Surrogate-model predictions

[estimated HSE06] HfZrO4 (Pc), substitutional W on the Hf site immediately neighbouring an interstitial Cr atom, an ordered alloy: binding energy for W_Hf(+2) + Cr_i(+4) → W_Hf–Cr_i(+6) = -0.68 eV
[estimated HSE06] α-SnO, Ge_Sn substitution next to a Co atom at an interstitial site: energy lowering upon pairing, Ge_Sn(0) + Co_i(+2) → Ge_Sn–Co_i(+2) = 0.16 eV